Estimated by a model fitted to DFT

surrogate r2SCAN+rVV10 predicts that Fm-3m BaF2(111) grown on Pm-3m RbCaF3(100) has a work of separation per unit area of 0.48 J m-2.

surrogate r2SCAN+rVV10 predicts that P63/mmc RhTe(10-11) grown on P63mc CdSe(11-20) (remark: this method failed a lab check: work of separation) has a work of separation per unit area of 0.88 J m-2.

surrogate r2SCAN+rVV10 gives P-3m1 Ta2C(01-11) on Ibam Ti6Ge5(010) a work of separation per unit area of 3.11 J m-2.

surrogate r2SCAN+rVV10 gives Pm-3n Mo3Ge(111) on Fm-3m Pd(111) a work of separation per unit area of 4.64 J m-2.

surrogate r2SCAN+rVV10 gives P-4m2 AlGaAs2(100) [zincblende (110)] grown on Fm-3m AgCl(100) a work of separation per unit area of 1.1 J m-2.

surrogate r2SCAN+rVV10 predicts that I41/amd YSi2(001) on P4/nmm ThOTe(001) (remark: this method failed a lab check: work of separation) has a work of separation per unit area of 0.66 J m-2.

surrogate r2SCAN+rVV10 gives Pm-3n Mo3Ge(110) grown on Fm-3m CaO(100) (remark: this method failed a lab check: work of separation) a work of separation per unit area of 1.77 J m-2.

surrogate r2SCAN+rVV10 predicts that P-3m1 PtSe2(0001) grown on P6/mmm ThNi2(0001) has a work of separation per unit area of 1.9 J m-2.

surrogate r2SCAN+rVV10 predicts that Fm-3m LaH2(110) grown on Pm-3m BaSnO3(100) (remark: this method failed a lab check: work of separation) has a work of separation per unit area of 2.8 J m-2.

surrogate r2SCAN+rVV10 gives P21/m HfS3(001) grown on Cmcm InPO4(011) a work of separation per unit area of 0.24 J m-2.

surrogate r2SCAN+rVV10 gives Fm-3m Cu(110) grown on Pbca HfO2(010) (remark: this method failed a lab check: work of separation) a work of separation per unit area of 1.42 J m-2.

surrogate r2SCAN+rVV10 predicts that Fm-3m Al(100) grown on C2/m NbSb2(20-1) has a work of separation per unit area of 1.57 J m-2.

surrogate r2SCAN+rVV10 predicts that F-43m ZnS(100) grown on P4/nmm LaCuOSe(101) has a work of separation per unit area of 0.99 J m-2.

surrogate r2SCAN+rVV10 gives R-3m RbLuSe2(10-14) grown on P63mc GaN(11-20) a work of separation per unit area of 0.81 J m-2.

surrogate r2SCAN+rVV10 gives Pm-3n V3Ge(110) on Fd-3m LaRh2(111) a work of separation per unit area of 3.73 J m-2.

surrogate r2SCAN+rVV10 gives P63/mcm Zr5Al3C(10-10) on P-3m1 TiTe2(0001) a work of separation per unit area of 1.26 J m-2.

surrogate r2SCAN+rVV10 predicts that Pm-3m RuAl(100) grown on Cmc21 MoP2(010) has a work of separation per unit area of 4.92 J m-2.

surrogate r2SCAN+rVV10 predicts that Fm-3m GdSb(100) grown on P6/mmm ScB2(10-11) has a work of separation per unit area of 1.58 J m-2.

surrogate r2SCAN+rVV10 gives Pm-3m SrHg(100) on P63/mcm Hf5Ge3(10-10) a work of separation per unit area of 2.24 J m-2.

surrogate r2SCAN+rVV10 predicts that P6/mmm LaCu2(0001) grown on R3m ZrCl2(0001) (remark: this method failed a lab check: work of separation) has a work of separation per unit area of 0.43 J m-2.

surrogate r2SCAN+rVV10 predicts that Fm-3m GdSb(100) grown on P4132 Ta3Al2C(100) has a work of separation per unit area of 2.67 J m-2.

surrogate r2SCAN+rVV10 predicts that Pm-3m LaSn3(100) grown on Pm-3n Nb3Au(100) has a work of separation per unit area of 2.96 J m-2.

surrogate r2SCAN+rVV10 gives Cmcm InPO4(011) grown on I-4 ZnGa2S4(100) a work of separation per unit area of 1.06 J m-2.

surrogate r2SCAN+rVV10 gives R-3c Al2O3(0001) grown on R-3 BaSnF6(11-20) a work of separation per unit area of 0.7 J m-2.

surrogate r2SCAN+rVV10 predicts that Pm-3m CsCl(100) on Pm-3m TlBr(100) has a work of separation per unit area of 0.6 J m-2.

surrogate r2SCAN+rVV10 predicts that an Al3Sc(111)/ZrO2(001) (baddeleyite type) stack (remark: this method failed a lab check: a work of adhesion's change between two substrates) has an interface separation energy of 1.54 J m-2.

surrogate r2SCAN+rVV10 gives Fm-3m Ir2P(100) grown on Pnma Sr2Sn(001) (remark: this method failed a lab check: work of separation) a work of separation per unit area of 2.57 J m-2.

surrogate r2SCAN+rVV10 predicts that P4/mbm Hf3Ge2(110) grown on I4/mcm Ta2Ni(211) has a work of separation per unit area of 4.53 J m-2.

surrogate r2SCAN+rVV10 predicts that I41/a BaMoO4(001) grown on Amm2 BaTiO3(100) has a work of separation per unit area of 1.18 J m-2.

surrogate r2SCAN+rVV10 predicts that Pm-3m LaPb3(110) grown on R-3m KLuS2(10-14) (remark: this method failed a lab check: work of separation) has a work of separation per unit area of 0.59 J m-2.

surrogate r2SCAN+rVV10 predicts that a Li(110)/TaN(10−10) (tungsten carbide type) stack (remark: this method has passed no lab check, and failed one on pairs that react) has an interface separation energy of 2.1 J m-2.

surrogate r2SCAN+rVV10 gives Pmmn Cu3Al(100) grown on P42/mnm NiF2(100) (remark: this method failed a lab check: work of separation) a work of separation per unit area of 0.71 J m-2.